Values estimated by a neural network for possibly hypothetical materials

Si3B49C48 glass (at.%, 2.369 g/cm3); ML-r2SCAN+rVV10 (remark: a learned potential made the glass); Young modulus 291 GPa
monoclinic PbIrS [P21/c]; ML-r2SCAN; valence-band hole effective mass 0.36 m0
TlCu2BrCl2 [P21/m]; ML-r2SCAN+rVV10; CBM effective mass 0.59 m0
monoclinic MgAl2SiN4 [P21]; ML-HSE06; predicted E_gap 5.53 eV
film of a-Be0.9Hf0.1O0.67N0.29 on GaN; ML-r2SCAN with hybrid band edges (remark: a learned potential made the glass; this method failed a lab check); electron barrier from GaN into Be0.9Hf0.1O0.67N0.29 2.27 eV
monoclinic Hf4Nb2Zn6Rh3 [C2/m]; ML-r2SCAN; bulk elastic modulus 148 GPa
RaTiN2 [P1], (10-1) surface; ML-r2SCAN; surface formation energy 0.88 J/m²
monoclinic Ir6BeGa4Al [P21]; ML-r2SCAN; predicted E_gap 0.00 eV
CaCo2NiSb2O11 [P-1]; ML-HSE06; predicted E_gap 2.47 eV
triclinic Ag2GaSbSe4 [P1]; ML-r2SCAN+rVV10; elastic shear modulus 11.9 GPa
amorphous Nb56As25Zr19 oxide; ML-r2SCAN (remark: a learned potential made the glass); total dielectric constant (electronic + ionic) 18.1
GaAsP (P fraction 0.5625)/InAlAs (In fraction 0.1875) heterostructure (substrate: AlAs0.375Sb0.625(001)); ML-HSE06+SOC (remark: this method failed a lab check); electron barrier from GaAs0.4375P0.5625 into In0.1875Al0.8125As 0.41 eV
triclinic BaSi7N10 [P1], Ba self-interstitial; ML-HSE06 (remark: further charges may be stable); trap level Et − Ev (+/0) 3.84 eV
monoclinic NaGeSbO5 [C2/c], vacancy on the O sublattice; ML-DD-RSH-CAM (remark: further charges may be stable); trap level Et − Ev (0/-) 5.65 eV
SiGe (Ge fraction 0.9375)/InGaAs (In fraction 0.1875) heterostructure (substrate: Si0.75Ge0.25(001)); ML-HSE06+SOC (remark: this method failed a lab check); hole barrier from Si0.0625Ge0.9375 into In0.1875Ga0.8125As 0.43 eV
Mo (110) bonded to M′-fergusonite-structured YTaO4 (−111); ML-r2SCAN+rVV10 with HSE06 band edges; Ec − EF at the interface 1.55 eV